Estimated by a model fitted to DFT

## tetragonal MnGa(001) grown on hexagonal technetium(10-10)
ML-r2SCAN+rVV10 results
interfacial work of separation: 4.6 J m⁻²

## rhombohedral PdCoO2(0001) grown on cubic neodymium hexaboride (111)
ML-r2SCAN+rVV10 results
interfacial work of separation: 4.3 J m⁻²